Machine-learning estimates, not calculations

1. 4H-carborundum, Sb_Si–C_i center: estimated HSE06 E_b (energy released on pairing) for Sb_Si^+1 + C_i^0 → (Sb_Si–C_i)^+1 -0.22 eV
2. quartz (silicon dioxide) (P3_221), B_Si–Hf_Si center: ML-HSE06 E_b (energy released on pairing) for B_Si^0 + Hf_Si^0 → (B_Si–Hf_Si)^0 0.52 eV
3. α-gallium(III) nitride, Mn_Ga–Se_N center: ML-HSE06 E_b (energy released on pairing) for Mn_Ga^-1 + Se_N^+1 → (Mn_Ga–Se_N)^0 0.87 eV
4. corundum (aluminium oxide), Mg_Al–Na_i center: ML-HSE06 (remark: shallow levels aren't counted) trap level E_t − E_v (0/-2) 8.02 eV
5. monoclinic hafnium dioxide (P2_1/c), B_Hf–O_Hf center: ML-HSE06 E_b (energy released on pairing) for B_Hf^0 + O_Hf^+1 → (B_Hf–O_Hf)^+1 1.63 eV
6. h-boron nitride, Ni_B–V_N center: ML-estimated HSE06 E_b (energy released on pairing) for Ni_B^0 + V_N^+1 → (Ni_B–V_N)^+1 3.08 eV
7. wurtzite aluminium nitride (P6_3mc), diffusion of interstitial hafnium, charge state +1: estimated r²SCAN migration barrier 1.75 eV
8. monoclinic zirconium oxide (P2_1/c), Al_Zr–Si_Zr center: ML-HSE06 E_b (energy released on pairing) for Al_Zr^+1 + Si_Zr^+1 → (Al_Zr–Si_Zr)^+2 0.7 eV
9. zincblende SiGe, F_Ge–Sb_Si center, ordered alloy structure: surrogate HSE06 E_b (energy released on pairing) for Fermi level in the middle of the gap 1.15 eV
10. hafnium zirconate (Pc), Fe_Hf–Li_Zr center, ordered alloy structure: ML-estimated HSE06 E_b (energy released on pairing) for Fe_Hf^-2 + Li_Zr^-3 → (Fe_Hf–Li_Zr)^-5 -0.71 eV
11. zincblende gallium(III) antimonide (F-43m), diffusion of interstitial tungsten, charge state +1: estimated HSE06 migration barrier 1.09 eV
12. hexagonal La2O3 (P-3m1), C on O's site next to a vacancy of La: surrogate HSE06 (remark: shallow levels aren't counted) trap level E_t − E_v (-4/-5) 4.34 eV
13. beta-gallia, Ta_Ga–Li_i center: estimated HSE06 (remark: shallow levels aren't counted) trap level E_t − E_v (+2/+1) 3.38 eV
14. rocksalt magnesia, I_O–S_O center: surrogate HSE06 E_b (energy released on pairing) for I_O^+1 + S_O^0 → (I_O–S_O)^+1 0.32 eV
15. carbon (Fd-3m), B_C–V_C center: ML-HSE06 (remark: shallow levels aren't counted) trap level E_t − E_v (-2/-3) 4.78 eV